Machine-learning estimates, not calculations

wurtzite AlN (space group P63mc), Li on Al's site next to interstitial Cr
functional: surrogate HSE06
association energy for neutral defects (positive means attraction): 6.49 eV

monoclinic zirconia (space group P2$_1$/c), Cl$_{\mathrm{i}}$-Ge$_{\mathrm{Zr}}$ associate
functional: ML-estimated HSE06
remark: shallow levels aren't counted
(2+/1+) charge transition level above the VBM: 0.51 eV

zinc-blende SiGe, Pd$_{\mathrm{Si}}$-Bi$_{\mathrm{Ge}}$ associate, ordered alloy
functional: ML-predicted HSE06
association energy for Bi$_{\mathrm{Ge}}$[1+] + Pd$_{\mathrm{Si}}$[2−] ⇌ (Bi$_{\mathrm{Ge}}$-Pd$_{\mathrm{Si}}$)[1−] (positive means attraction): 0.92 eV

tin monoxide (SnO) (space group P4/nmm), migration of the palladium interstitial, tetragonal, charge state +2
functional: ML-HSE06
migration barrier: 0.95 eV